Surrogate-model predictions

Task: estimate the ML-predicted r2SCAN+rVV10 result for I4/mcm Nb5Ge3 (211)/I41/a BaWO4 (101) (remark: this method failed a lab check: work of separation).
Answer: work of interfacial separation 0.91 J m⁻²

Q: What does ML-predicted r2SCAN+rVV10 give for R-3m BaTiF6 (11-20)/I4/mmm Rb2HgO2 (101)?
A: The work of interfacial separation is 0.18 J m⁻².

Q: What does ML-predicted r2SCAN+rVV10 give for Im-3m Li (100)/P21/m Ir4Si5 (001)?
A: The work of interfacial separation is 2.43 J m⁻².

Q: What does ML-predicted r2SCAN+rVV10 give for Im-3m Fe (110)/C2/m CuAl (001)?
A: The work of interfacial separation is 3.56 J m⁻².

Q: What does ML-predicted r2SCAN+rVV10 give for the SrMoO4 (112)/Ni (001) interface (remark: this method failed a lab check: a work of adhesion's change between two substrates)?
A: The work of separation (WoS) is 1.11 J m⁻².

Task: estimate the ML-predicted r2SCAN+rVV10 result for Pm-3m TmAu (100)/P63/mcm Ti5Si3 (10-10).
Answer: work of interfacial separation 3.32 J m⁻²

Q: What does ML-predicted r2SCAN+rVV10 give for Fm-3m Ir (110)/Pm-3m NiAl (110)?
A: The work of interfacial separation is 4.53 J m⁻².

Task: estimate the ML-predicted r2SCAN+rVV10 result for Pm-3m TmTl(110) on P63/mmc La(0001).
Answer: work of interfacial separation 1.85 J m⁻²

Q: What does ML-predicted r2SCAN+rVV10 give for Pa-3 RuTe2 (100)/I4/mmm Ba2SnO4 (001)?
A: The work of interfacial separation is 0.39 J m⁻².

Q: What does ML-predicted r2SCAN+rVV10 give for Fm-3m PbSe (100)/F-43m SiC (110)?
A: The work of interfacial separation is 1.6 J m⁻².

Task: estimate the ML-predicted r2SCAN+rVV10 result for Pnma ZrGe (110)/Pm-3m LuMg (100).
Answer: work of interfacial separation 2.62 J m⁻²

Q: What does ML-predicted r2SCAN+rVV10 give for Fd-3m C (100)/Fm-3m K2SnCl6 (100)?
A: The work of interfacial separation is 0.36 J m⁻².

Task: estimate the ML-predicted r2SCAN+rVV10 result for I4/mcm CuAl2(110) on P4/mmm MnPt(101).
Answer: work of interfacial separation 3.28 J m⁻²

Task: estimate the ML-predicted r2SCAN+rVV10 result for P63/mmc Ta2GaC (0001)/Cmcm YSi (111).
Answer: work of interfacial separation 3.4 J m⁻²

Q: What does ML-predicted r2SCAN+rVV10 give for Fm-3m NbN (100)/P6/mmm ThIr5 (10-10)?
A: The work of interfacial separation is 3.41 J m⁻².

Q: What does ML-predicted r2SCAN+rVV10 give for the GaPO4 (01−12)/La (001) interface (remark: this method failed a lab check: a work of adhesion's change between two substrates)?
A: The work of separation (WoS) is 2.24 J m⁻².

Task: estimate the ML-predicted r2SCAN+rVV10 result for C2/m Sr2Ru3O10 (100)/Cmcm YGe (001).
Answer: work of interfacial separation 2.97 J m⁻²

Task: estimate the ML-predicted r2SCAN+rVV10 result for Ba(110) on VSi2(11−21) (C40 structure) (remark: this method has passed no lab check, and failed one on pairs that react).
Answer: work of separation (WoS) 1.74 J m⁻²

Task: estimate the ML-predicted r2SCAN+rVV10 result for Pnma Ru2Si (010)/F-43m InP (110) (remark: this method failed a lab check: work of separation).
Answer: work of interfacial separation 2.48 J m⁻²

Task: estimate the ML-predicted r2SCAN+rVV10 result for F-43m SiC (100)/I-42d CdSnAs2 (100).
Answer: work of interfacial separation 3.33 J m⁻²

Q: What does ML-predicted r2SCAN+rVV10 give for P4/nmm CuMnAs(001) on P21/c Pd7Se2(10-1)?
A: The work of interfacial separation is 3.15 J m⁻².

Q: What does ML-predicted r2SCAN+rVV10 give for Cmcm ScGe (001)/Pm-3m NbO (100)?
A: The work of interfacial separation is 2.71 J m⁻².

Task: estimate the ML-predicted r2SCAN+rVV10 result for P-3m1 PtSe2(0001) on Pm-3m Na3OCl(100) (remark: this method failed a lab check: work of separation).
Answer: work of interfacial separation 0.49 J m⁻²

Q: What does ML-predicted r2SCAN+rVV10 give for Fd-3m ZnGa2O4(100) on R-3m CuCrO2(1-102)?
A: The work of interfacial separation is 2.14 J m⁻².

Task: estimate the ML-predicted r2SCAN+rVV10 result for Im-3m Fe (110)/P-3m1 TiSe2 (0001).
Answer: work of interfacial separation 1.58 J m⁻²

Q: What does ML-predicted r2SCAN+rVV10 give for the B-terminated VB2 (0001)/Ce (001) interface (remark: this method has passed no lab check, and failed one on pairs that react)?
A: The work of separation (WoS) is 4.4 J m⁻².

Q: What does ML-predicted r2SCAN+rVV10 give for the ReO3 (110)/TiAl (101) interface (remark: this method has passed no lab check, and failed one on pairs that react)?
A: The work of separation (WoS) is 2.76 J m⁻².

Task: estimate the ML-predicted r2SCAN+rVV10 result for Pm-3m ScPt3 (100)/P-3m1 La2O3 (0001) (remark: this method failed a lab check: work of separation).
Answer: work of interfacial separation 1.48 J m⁻²

Q: What does ML-predicted r2SCAN+rVV10 give for P-31c Ti6O (0001)/C2/m TaSb2 (001)?
A: The work of interfacial separation is 3.92 J m⁻².

Q: What does ML-predicted r2SCAN+rVV10 give for P42/mnm IrO2 (110)/P213 FeSi (100) (remark: this method failed a lab check: work of separation)?
A: The work of interfacial separation is 3.16 J m⁻².

Task: estimate the ML-predicted r2SCAN+rVV10 result for P4/mmm CoPt(100) on Pn-3m SiC2N4(100) (remark: this method failed a lab check: work of separation).
Answer: work of interfacial separation 0.69 J m⁻²

Task: estimate the ML-predicted r2SCAN+rVV10 result for the 4H-structured SiC (10−10)/Pt (001) interface (remark: this method failed its lab check).
Answer: work of separation (WoS) 3.99 J m⁻²